According to ML-r2SCAN, Fe$_{3}$HfCa$_{2}$ [Fm-3m, no. 225] has a universal anisotropy factor A$_{U}$ of 0.57. At the ML-r2SCAN level, Sn$_{2}$Zn$_{3}$IrY$_{3}$ [P-62m, no. 189] shows a universal anisotropy factor A$_{U}$ of 0.91. At the ML-r2SCAN level, AlZnCsF$_{6}$ [Pnma, no. 62] shows a universal anisotropy factor A$_{U}$ of 0.47. According to ML-r2SCAN, Zn$_{21}$Al$_{17}$Sc$_{12}$Mg$_{3}$La$_{6}$ [R3m, no. 160] has a universal anisotropy factor A$_{U}$ of 0.173. According to ML-r2SCAN+rVV10, ZrRuH3 [Cmcm] has a universal anisotropy factor A$_{U}$ of 0.44. At the ML-r2SCAN+U level, NiRhO4 [Cm] shows a universal anisotropy factor A$_{U}$ of 1.27. At the ML-r2SCAN level, CoAl$_{3}$Sc$_{2}$ [R-3m, no. 166] shows a universal anisotropy factor A$_{U}$ of 0.040. At the ML-r2SCAN level, RhTiCa [P4/nmm, no. 129] shows a universal anisotropy factor A$_{U}$ of 2.13. At the ML-r2SCAN level, Nb$_{4}$Ag$_{3}$MgSr$_{2}$ [P-4m2, no. 115] shows a universal anisotropy factor A$_{U}$ of 0.55. At the ML-r2SCAN level, ZnAuCu$_{4}$ [C2/m, no. 12] shows a universal anisotropy factor A$_{U}$ of 3.4. At the ML-r2SCAN+rVV10 level, SnInAgO$_{4}$ [P-1, no. 2] shows a universal anisotropy factor A$_{U}$ of 2.80. According to ML-r2SCAN, Al(SO$_{4}$)F [No. 2] has a universal anisotropy factor A$_{U}$ of 1.39. According to ML-r2SCAN, TiAl$_{2}$MgO$_{6}$ [R3, no. 146] has a universal anisotropy factor A$_{U}$ of 0.176. At the ML-r2SCAN level, MnCu6SiAs3 [P-6m2] shows a universal anisotropy factor A$_{U}$ of 0.41. According to ML-r2SCAN, SrPdCu4 [P-6m2] has a universal anisotropy factor A$_{U}$ of 0.084. According to ML-r2SCAN, Pd$_{6}$TaTe [P2/m, no. 10] has a universal anisotropy factor A$_{U}$ of 1.48. At the ML-r2SCAN level, Y7LuSi3B8Pt3Rh8 [Amm2] shows a universal anisotropy factor A$_{U}$ of 0.154. At the ML-r2SCAN level, GaBa$_{2}$O$_{3}$ [P1, no. 1] shows a universal anisotropy factor A$_{U}$ of 0.38. According to ML-r2SCAN, Zn$_{2}$Li$_{2}$Ca$_{3}$P$_{4}$ [P-3m1, no. 164] has a universal anisotropy factor A$_{U}$ of 0.149. According to ML-r2SCAN, VLiFr$_{2}$O$_{4}$ [Cmc2$_{1}$, no. 36] has a universal anisotropy factor A$_{U}$ of 1.31. According to ML-r2SCAN, BeSiN2 [P-4m2] has a universal anisotropy factor A$_{U}$ of 0.53. At the ML-r2SCAN level, Pd$_{4}$La$_{2}$GeP$_{3}$ [P4/nmm, no. 129] shows a universal anisotropy factor A$_{U}$ of 0.184. According to ML-r2SCAN, SnIn$_{2}$Cr$_{2}$Al$_{4}$Ti$_{6}$ [P2, no. 3] has a universal anisotropy factor A$_{U}$ of 0.247. At the ML-r2SCAN level, Ru2ZrGe3 [Cmmm] shows a universal anisotropy factor A$_{U}$ of 0.69.